Machine-learning estimates, not calculations

Formula  System  Method  Binding energy (positive if they attract) (Sn_Hf(0) + Cr_i(+2) → Sn_Hf–Cr_i(+2)) [eV]
monoclinic HfO2  Sn on the Hf site paired with interstitial Cr  surrogate HSE06  0.27